Approximate values: calculated results with some random noise added.

For reference, the approximate HSE06 migration energy barrier E$_m$ parallel to the (0 0 1) plane for Na migration by the interstitial mechanism in MoS2 (P63/mmc, bulk 2H, charge +1) (remark: r2SCAN's barrier changed by -0.16 eV from the smaller supercell to the larger, so it may not be converged in the cell's size) is 1.25 eV.
The approximate HSE06 result for the binding energy for neutral pair from neutral constituents (positive = bound) of a potassium–sodium defect pair ($\mathrm{K_{Sn}}$–$\mathrm{Na_{Sn}}$) in romarchite (SnO) is -0.12 eV.
Based on approximate r2SCAN, the 3D migration barrier for cobalt diffusing interstitially in Si (1+ charge state, unpaired electrons: 2) is estimated at about 0.64 eV.
Within approximate r2SCAN, the interfacial segregation energy relative to bulk GaAs for the Cd-on-Al or Cd-on-Ga substitutional defect at the interface of Al$_{0.5}$Ga$_{0.5}$As on (001) GaAs (0.78×10¹⁴ per cm²) comes to about 0.0 eV.
Property: change in n-type Schottky barrier height; system: substitutional In on Si site 6 of plane 4, with 4 Si nearest neighbors, in wide sample 8 of an amorphous Ti$_{0.50}$Si$_{0.50}$ contact to Si; approximate HSE06 (VASP, unrelaxed) value: about 0.4 eV.
This section concerns the cubic CsH(110)/tetragonal ZrO$_2$(100) interface, whose E$_v$(CsH) - E$_v$(ZrO$_2$) in approximate r2SCAN+rVV10 with HSE06 band edges is 0.62 eV.
The approximate r2SCAN+rVV10 with HSE06 band edges prediction for the Φ$_{Bn}$ of the baddeleyite-type HfO$_2$($\bar{1}$11)/Co(0001) interface is 1.81 eV.
Property: ΔE (main interface site → interstitial site in bulk Si$_{0.75}$Ge$_{0.25}$); system: H as an interstitial at the interface of Si on Si0.75Ge0.25(001) (1.66×10¹⁴ per cm²) (remark: the alloy is an ordered stand-in); approximate r2SCAN value: 0.06 eV.
Our approximate r2SCAN estimate of the binding energy for ($\mathrm{F_{O}}$-$\mathrm{v_{Ti}}$)′′′ formed from $\mathrm{F_{O}}^{•}$ + $\mathrm{v_{Ti}}$′′′′ (positive = bound) for a fluorine–vacancy defect pair ($\mathrm{F_{O}}$–$\mathrm{v_{Ti}}$) in antiferrodistortive SrTiO$_3$ (remark: sensitive to the host's soft mode; the perfect host can distort, which the reference lacks; F_O–v_Ti can rearrange into a lower defect; v_Ti can rearrange into a lower defect) is 1.1 eV.
For the energy change on moving the impurity from bulk silicon to the interface for the Si/Si$_{0.75}$Ge$_{0.25}$(001) heterojunction with Cu incorporated interstitially at the interface (0.83×10¹⁴ per cm²) (remark: the alloy is an ordered stand-in), the approximate r2SCAN value is about -0.06 eV.
For diffusion of the $\mathrm{Sn_{Nb}}$-$\mathrm{v_{Nb}}$ complex in Nb, approximate r2SCAN gives the activation energy for diffusion as 3.25 eV.
Modelling a magnesium–silicon defect pair ($\mathrm{Mg_{Hf}}$–$\mathrm{Si_{Hf}}$) in monoclinic HfO$_2$ (P2$_1$/c) (remark: some electrons of Mg_Hf–Si_Hf(-3) may be the host's own) with approximate r2SCAN, one finds that the (3-/2-) triple acceptor level above the valence band is about 4.83 eV.
Within approximate HSE06, the binding energy for neutral pair from neutral constituents (positive = bound) for a fluorine–germanium defect pair ($\mathrm{F_{O}}$–$\mathrm{Ge_{Al}}$) in α-Al$_2$O$_3$ comes to about 4.54 eV.
